# Machine-learning estimates for known or invented materials (not calculations)

crystal & theory & VBO (LiNbO$_{2}$ − CaF$_{2}$) [eV] \\
\hline
P63/mmc LiNbO2(0001) on Fm-3m CaF2(111) & ML-r2SCAN+rVV10 with HSE06 band edges & 7.0 \\